# Approximate values from a learned model (not simulated directly)

Calculations on Al(001) on top of thortveitite-type Y2Si2O7(111) with ML-r2SCAN+rVV10 (remark: this method failed a lab check) yield an interfacial cleavage energy of 0.84 J/m².
With ML-r2SCAN+rVV10, we obtain for Be(0001) on Zr-ended CaZrO3(010) (orthorhombic perovskite structure) (remark: this method failed a lab check) an interfacial cleavage energy of 1.27 J/m².
Calculations on RuAl(110) on top of aluminium diboride-type MgB2(10−11) with ML-r2SCAN+rVV10 (remark: this method failed a lab check) yield an interfacial cleavage energy of 3.36 J/m².
Calculations on W(110) on SrO-ended SrTiO3(001) (cubic perovskite structure) with ML-r2SCAN+rVV10 (remark: this method failed a lab check) yield an interfacial cleavage energy of 1.15 J/m².
Calculations on Zn(0001) on MgF2(110) (rutile structure) with ML-r2SCAN+rVV10 (remark: this method failed a lab check) yield an interfacial cleavage energy of 0.38 J/m².
With ML-r2SCAN+rVV10, we obtain for Ga(010) on Ca-ended CaZrO3(010) (orthorhombic perovskite structure) (remark: this method failed a lab check) an interfacial cleavage energy of 1.01 J/m².
With ML-r2SCAN+rVV10, we obtain for Pt(111) on top of B-ended aluminium diboride-type TaB2(0001) (remark: this method failed a lab check) an interfacial cleavage energy of 3.76 J/m².
With ML-r2SCAN+rVV10, we obtain for Pt3Sn(111) on top of sinoite-type Si2N2O(010) (remark: this method failed a lab check) an interfacial cleavage energy of 2.04 J/m².
With ML-r2SCAN+rVV10, we obtain for Na(110) on top of fluorite-type CeO2(111) (remark: this method failed a lab check) an interfacial cleavage energy of 1.17 J/m².
With ML-r2SCAN+rVV10, we obtain for Co(0001) on top of bixbyite-type Sc2O3(110) (remark: this method failed a lab check) an interfacial cleavage energy of 1.35 J/m².
Calculations on Re(0001) on top of B-ended aluminium diboride-type VB2(0001) with ML-r2SCAN+rVV10 (remark: this method failed a lab check) yield an interfacial cleavage energy of 5.10 J/m².
Calculations on Na(110) on top of rhombohedral MoB2-type MoB2(01−12) with ML-r2SCAN+rVV10 (remark: this method failed a lab check) yield an interfacial cleavage energy of 1.61 J/m².
With ML-r2SCAN+rVV10, we obtain for Pt3Sn(111) on N-ended TaN(0001) (tungsten carbide structure) (remark: this method failed a lab check) an interfacial cleavage energy of 2.34 J/m².
Calculations on K(110) on top of V-ended A15-type V3Si(111) with ML-r2SCAN+rVV10 (remark: this method failed a lab check) yield an interfacial cleavage energy of 1.06 J/m².
With ML-r2SCAN+rVV10, we obtain for TiN(001) on top of X2 oxyorthosilicate-type Y2SiO5(001) (remark: this method failed a lab check) an interfacial cleavage energy of 1.10 J/m².
Calculations on Ir(111) on top of tungsten carbide-type MoC(10−10) with ML-r2SCAN+rVV10 (remark: this method failed a lab check) yield an interfacial cleavage energy of 5.09 J/m².